ML-G0W0 with spin-orbit coupling predicts that NaSc4AlSe8 (space group F-43m) has a predicted Eg of 1.84 eV.

ML-HSE06 predicts that Al3Cd2In3O20 (space group Cc) has a predicted Eg of 3.92 eV.

ML-DD-r2SCANH with spin-orbit coupling predicts that Ba4 Bi3 C9 N9 O15 Zn2 (space group R3) has a predicted Eg of 5.19 eV.

ML-HSE06 gives HfTi3N2 (space group P-3m1) a predicted Eg of 0.00 eV.

ML-HSE06 predicts that La16FeNa15P56 (space group P-1) has a predicted Eg of 1.00 eV.

ML-HSE06 predicts that Cu1 Li1 O4 Pd1 (space group P1) has a predicted Eg of 1.72 eV.

ML-HSE06 gives Sb1 Te3 U2 (space group R3) a predicted Eg of 0.21 eV.

ML-DD-r2SCANH with spin-orbit coupling predicts that C16H13NO3S (space group P-1) has a predicted Eg of 4.83 eV.

ML-HSE06 gives Ag2 Cl14 Er7 Ni1 (space group F222) (remark: 4f levels left out) a predicted Eg of 0.57 eV.

ML-HSE06 gives H6 Os1 Yb2 (space group Fm-3m) a predicted Eg of 1.97 eV.

ML-HSE06 gives Ba2 Mn1 O6 Ti1 (space group Fm-3m) a predicted Eg of 2.57 eV.

ML-HSE06 gives Cu1 N1 Sn1 (space group P-6m2) a predicted Eg of 0.00 eV.

ML-HSE06 gives Ba2 Hf1 Te2 Ti1 (space group Imm2) a predicted Eg of 0.00 eV.

ML-HSE06 gives Bi1 Cu1 O6 Ra2 (space group Fm-3m) a predicted Eg of 0.26 eV.

ML-G0W0 with spin-orbit coupling gives Cs4Hg3F10 (space group I4/mmm) a predicted Eg of 3.89 eV.

ML-DD-r2SCANH with spin-orbit coupling gives Ba1 Ge1 O4 Zn2 (space group I-42m) a predicted Eg of 3.12 eV.